Rough figures, taken from calculations and perturbed at random

A Zn atom occupying a Ga site beside As substituting for N in wurtzite GaN was studied in approximate HSE06 (remark: As_N–Zn_Ga can rearrange into a lower defect), where its E(0/-1) − E_VBM equals 0.78 eV.
Within approximate HSE06, one Ca atom in place of a host Ga atom immediately neighbouring an extra Ga atom between lattice sites in β-Ga2O3 (space group C2/m) is found to have a transition level above valence band (+2/0) of 3.71 eV.
Within approximate HSE06, F on O's site next to N on O's site in sinoite (Si2N2O) is found to have a +1/0 thermodynamic level (from VBM) of 1.32 eV.
Within approximate HSE06, N in place of one C atom paired with a vacant Si site in 3C-SiC is found to have a transition level above valence band (0/-1) of 1.05 eV.
Sr on Hf's site in Hf0.5Zr0.5O2 in hafnia's polar orthorhombic form, with Hf and Zr in alternate (001) planes was studied in approximate HSE06, where its 0/-2 charge-state transition energy above the VBM equals 1.51 eV.
Within approximate HSE06, the Sr_Hf-Sr_Hf complex in monoclinic HfO2 (space group P21/c) (remark: the host may rearrange around Sr_Hf–Sr_Hf(0); the host may rearrange around Sr_Hf–Sr_Hf(-2)) is found to have a thermodynamic 0/-2 level above the valence band of 1.11 eV.